Note: every value here is a machine-learned estimate of the named method's result; none was calculated or measured. Some random noise has been added.

Estimated HSE06 puts the incremental binding energy (separate cluster and interstitial minus the combined complex, all neutral) for Ag at an interstitial site attached to a single Ge2V defect in Si at 4.39 eV.
According to estimated HSE06, the attachment energy (one extra neutral interstitial joining a neutral cluster, positive if bound) for an extra Pt atom between lattice sites bound to a dopant-vacancy complex of composition Ge2V in diamond cubic Si (Fd-3m) equals about 4.9 eV.
Q: What is the estimated HSE06 binding energy E_b (energy released on pairing) for neutral pair from neutral constituents for a defect pair of substitutional niobium and the boron interstitial in elemental silicon? A: 1.87 eV.
As for interstitial Co added to the BV cluster in diamond-cubic Ge (Fd-3m), the interstitial binding energy (relative to the existing neutral cluster and a distant neutral interstitial, positive if bound) with estimated HSE06 comes out at 4.0 eV.
Within estimated HSE06, the complex binding energy (positive means attraction) for neutral defects for a complex of a silver interstitial defect and a hafnium interstitial defect (Ag$_\text{i}$–Hf$_\text{i}$) in zinc-blende SiGe (an ordered alloy) comes to 1.0 eV.
The estimated HSE06 number for the binding energy (positive if they attract) (between neutral defects) of the complex formed by a substitutional Cd atom and Cl at an interstitial site in Si-I is 1.5 eV.
Estimated HSE06 predicts the binding energy (positive if they attract) (between neutral defects) for a ruthenium–iron defect pair (Ru_Ge–Fe_i) in diamond-cubic germanium to be 1.5 eV.
As for a fluorine atom occupying a germanium lattice site paired with a phosphorus atom occupying a silicon lattice site in zinc-blende SiGe (modeled as an ordered alloy), the association energy (neutral pair from neutral constituents, energy cost of separating the pair) with estimated HSE06 comes out at 1.24 eV.
Note on a pair made of a S interstitial and a vanadium interstitial in diamond cubic Si: pair binding energy for neutral pair from neutral constituents (positive if bound) with estimated HSE06 is 1.0 eV.
Based on estimated HSE06, the binding energy E_b (neutral pair from neutral constituents, positive means attraction) for a complex of C in an interstitial position and Sr at the Ge position (C(i)–Sr(Ge)) in zincblende SiGe (modeled as an ordered alloy) is estimated at 2.0 eV.
Note on the As–Hf complex (As_Si–Hf_Si) in Si: binding energy (positive if they attract) (between neutral defects) with estimated HSE06 is 0.8 eV.
The entry for a C$_\text{Si}$-Y$_\text{Si}$ pair in diamond cubic silicon records the estimated HSE06 binding energy (positive if they attract) (between neutral defects) as about 1.41 eV.
For the pair binding energy for neutral pair from neutral constituents (energy released on pairing) of As on Si's site next to Pd on Ge's site in zinc-blende SiGe (F-43m, an ordered alloy), estimated HSE06 yields about 1.7 eV.
Using estimated HSE06, we find that the pair binding energy (positive if bound) for neutral defects for a lithium atom occupying a germanium lattice site paired with a sulfur interstitial defect in zinc-blende Si0.5Ge0.5 (ordered alloy) is about 2.9 eV.
At the estimated HSE06 level, the E_b (neutral pair from neutral constituents, isolated defects minus complex) for the (Bi(Ge)–Cl(Ge)) defect complex in α-germanium is 1.2 eV.
For a cluster of one Mg and two Al substituted next to a vacancy in diamond-cubic Ge (Fd-3m) (remark: all defects neutral), estimated HSE06 gives the total cluster binding energy as about 2.1 eV.
